1. YGa2 on Cd2SeTe(110): ML-r2SCAN with HSE06 band edges (remark: this method failed a lab check) Schottky barrier height for electrons -0.3 eV
2. melt-quenched amorphous W0.78Ta0.22: ML-r²SCAN (remark: a learned potential made the glass; the modulus is about 15% above a fully relaxed glass's) Young's modulus E 211 GPa
3. Hf0.8Nb0.2O1.8N0.2 gate dielectric on GaN: ML-r2SCAN with hybrid band edges (remark: a learned potential made the glass; this method failed a lab check) conduction band lineup (Hf0.8Nb0.2O1.8N0.2 measured from GaN) 1.1 eV
4. monoclinic NdSiGeP3 (C2/m), (20-1) surface plane: ML-RPBE RPBE ΔE_ads(*H) 0.1 eV
5. orthorhombic Al2TiO5 (Pnnm): ML-r²SCAN enthalpy of formation -3.3 eV atom⁻¹
6. cubic Nb2Y6B (Fm-3m), (100) surface plane: ML-r²SCAN workfunction 3.1 eV
7. orthorhombic CaCN2 (Pnnm): ML-r2SCANh high-frequency dielectric constant ε_∞ 3.1
8. Pd2CuBi (Fm-3m), (100) surface: an ML model of the study of adsorption in HSE06+D4 (starting from r2SCAN's structures) H adsorption energy (HSE06+D4) -0.2 eV
9. amorphous Se22Ge15S33Te30: ML-r2SCAN+rVV10 (remark: a learned potential made the glass) Young's modulus E 16 GPa
10. tetragonal Rb4BiAuO (I4mm): ML-r²SCAN estimated bandgap energy 0.9 eV
11. ω-Hf, dilute Ge impurity: ML-r²SCAN solution energy referenced to the solute's elemental chemical potential -0.6 eV
12. Os3Fe/SiO2 interface: ML-r²SCAN (remark: a learned potential made the glass; this method failed a lab check) EWF 4.6 eV